Predictions of a model fitted to DFT for possibly hypothetical materials (not first-principles results):

amorphous Si61Al39 oxynitride with 30% N by ML-r2SCAN with HSE06's shift (remark: a learned potential made the glass; this method failed a lab check) -> estimated Tauc gap 5.5 eV
amorphous Fe44Hf37Ti19 oxide by ML-r2SCAN with HSE06's shift (remark: a learned potential made the glass; this method failed a lab check) -> estimated Tauc gap 4.1 eV
amorphous AlZrZnYOxNy (Al:Zr:Zn:Y = 57:31:7:5, O:N = 78:22) by ML-r2SCAN with HSE06's shift (remark: a learned potential made the glass; this method failed a lab check) -> estimated Tauc gap 4.1 eV
amorphous Si70Y24Al6 oxynitride with 35% N by ML-r2SCAN with HSE06's shift (remark: a learned potential made the glass; this method failed a lab check) -> estimated Tauc gap 4.9 eV
amorphous Mg56B44 oxynitride with 50% N by ML-r2SCAN with HSE06's shift (remark: a learned potential made the glass; this method failed a lab check) -> estimated Tauc gap 4.4 eV
amorphous Hf0.41As0.21Sb0.25B0.13 by ML-r2SCAN with HSE06's shift (remark: a learned potential made the glass; this method failed a lab check) -> estimated Tauc gap 1.9 eV
amorphous Ta50Ti46Sr4 oxide by ML-r2SCAN with HSE06's shift (remark: a learned potential made the glass; this method failed a lab check) -> estimated Tauc gap 4.3 eV
amorphous Ge0.67Ta0.33O2.165 by ML-r2SCAN with HSE06's shift (remark: a learned potential made the glass; this method failed a lab check) -> estimated Tauc gap 5.0 eV
amorphous Mg0.6B0.4O1.2 by ML-r2SCAN with HSE06's shift (remark: a learned potential made the glass; this method failed a lab check) -> estimated Tauc gap 5.8 eV
amorphous Sn0.81Si0.19O2 by ML-r2SCAN with HSE06's shift (remark: a learned potential made the glass; this method failed a lab check) -> estimated Tauc gap 2.6 eV
amorphous Pt52Sc48 oxide by ML-r2SCAN with HSE06's shift (remark: a learned potential made the glass; this method failed a lab check) -> estimated Tauc gap 3.9 eV
amorphous Ge0.83Ba0.13Zn0.04O1.83 by ML-r2SCAN with HSE06's shift (remark: a learned potential made the glass; this method failed a lab check) -> estimated Tauc gap 4.4 eV
amorphous Ge0.37As0.13Te0.5 by ML-r2SCAN with HSE06's shift (remark: a learned potential made the glass; this method failed a lab check) -> estimated Tauc gap 0.5 eV
amorphous Zr0.65La0.3Ti0.05O1.85 by ML-r2SCAN with HSE06's shift (remark: a learned potential made the glass; this method failed a lab check) -> estimated Tauc gap 4.9 eV
amorphous W0.45Te0.13Se0.42 by ML-r2SCAN with HSE06's shift (remark: a learned potential made the glass; this method failed a lab check) -> estimated Tauc gap 1.8 eV
amorphous Si0.72Al0.18Ti0.1O1.91 by ML-r2SCAN with HSE06's shift (remark: a learned potential made the glass; this method failed a lab check) -> estimated Tauc gap 4.7 eV
amorphous Ti70Ta30 oxide by ML-r2SCAN with HSE06's shift (remark: a learned potential made the glass; this method failed a lab check) -> estimated Tauc gap 4.1 eV
amorphous Si55Zr45 oxynitride with 37% N by ML-r2SCAN with HSE06's shift (remark: a learned potential made the glass; this method failed a lab check) -> estimated Tauc gap 3.8 eV
amorphous Si55C24Al21 oxynitride with 10% N by ML-r2SCAN with HSE06's shift (remark: a learned potential made the glass; this method failed a lab check) -> estimated Tauc gap 5.7 eV
amorphous Si0.64Ca0.24B0.08Y0.04O1.7 by ML-r2SCAN with HSE06's shift (remark: a learned potential made the glass; this method failed a lab check) -> estimated Tauc gap 6.7 eV
amorphous Sn0.16Te0.84 by ML-r2SCAN with HSE06's shift (remark: a learned potential made the glass; this method failed a lab check) -> estimated Tauc gap 0.3 eV
amorphous Si39Al32Y29 oxide by ML-r2SCAN with HSE06's shift (remark: a learned potential made the glass; this method failed a lab check) -> estimated Tauc gap 6.3 eV
amorphous Al49B36Hf15 oxynitride with 9% N by ML-r2SCAN with HSE06's shift (remark: a learned potential made the glass; this method failed a lab check) -> estimated Tauc gap 5.4 eV
amorphous La0.49Al0.44Ti0.07O1.535 by ML-r2SCAN with HSE06's shift (remark: a learned potential made the glass; this method failed a lab check) -> estimated Tauc gap 4.9 eV